These calculated values have been blurred a little, so none is exact.

Next is a defect pair of strontium substituting for hafnium and strontium substituting for hafnium in HfO2 (Pca21) (remark: the host may rearrange around Sr_Hf–Sr_Hf(+2)), where approximate HSE puts the (2+/0) CTL below the CBM at 5.49 eV.
For the (2+/0) CTL below the CBM for a vacancy of Ga next to a vacancy of O in β-Ga2O3 (C2/m) (remark: a lower state of v_Ga–v_O(+2) may be missing; v_Ga–v_O can rearrange into a lower defect), the approximate HSE value is 3.2 eV.
When a nitrogen vacancy in beta-Si3N4 is treated with approximate HSE, the (+/0) CTL below the CBM is 3.0 eV.
[approximate HSE] The (2+/0) CTL below the CBM for a defect pair of selenium substituting for arsenic and sulfur substituting for arsenic in cubic GaAs (remark: the host may rearrange around S_As–Se_As(0)) is about 0.2 eV.
Q: What is the approximate HSE (0/−) CTL below the CBM for Si on Al's site next to interstitial H in alpha-Al2O3 (R-3c)? A: about 1.70 eV.
For a system consisting of B on N's site next to B on N's site in h-BN (P63/mmc), the approximate HSE (+/0) CTL below the CBM is about 4.5 eV.
When a defect pair of a sulfur vacancy and nitrogen substituting for sulfur in molybdenite (MoS2) (P63/mmc) is treated with approximate HSE, the (0/−) CTL below the CBM is 0.9 eV.
